Li4Al3NbO8 [P3m1, #156], at T = 300 K
functional: ML-r2SCAN meta-GGA
lattice thermal conductivity in 100 nm grains: 11.1 W/(m K)

Nd2Tc7B3 [P3, #143]
functional: ML-r2SCAN meta-GGA
unscreened plasma energy of free electrons: 2.39 eV

AgMg14Al [Amm2, #38]
functional: ML-r2SCAN meta-GGA
remark: probably metallic, and in good metals electrons carry most of the heat
minimum lattice thermal conductivity: 0.86 W/(m K)

SiC(110) [F-43m]/BiNbO4(010) [Pnna]
functional: ML-r²SCAN+rVV10
shortest distance across: 1.65 Å